Calculated results with some random noise added

o-HfO₂ (space group Pca2₁), point defect Lu_Hf
functional: approximate HSE06
transition level above valence band (0/-1): 0.35 eV